Machine-learning estimates, not calculations

- 4H-SiC, vanadium diffusing interstitially, neutral charge state: surrogate r2SCAN migration barrier 2.8 eV
- diamond-cubic Ge, P-Be pair (P_Ge–Be_i): ML-HSE06 E_bind (energy cost of separating the pair) for P_Ge• + Be_i× → (P_Ge–Be_i)• 0.46 eV
- HfZrO4 [Pc], Sc on Hf's site next to Y on Hf's site, an ordered alloy: ML-estimated HSE06 E_bind (energy cost of separating the pair) for Sc_Hf′ + Y_Hf′ → (Sc_Hf–Y_Hf)′′ -0.15 eV
- α-Al2O3 [No. 167], Li-Li pair (Li_Al–Li_Al): surrogate HSE06 E_bind (energy cost of separating the pair) for Fermi energy at the conduction band edge -1.89 eV
- monoclinic HfO2, Ti-W pair (Ti_Hf–W_Hf): ML-predicted HSE06 (remark: shallow levels aren't counted) (+/0) defect level above the top of the valence band 3.45 eV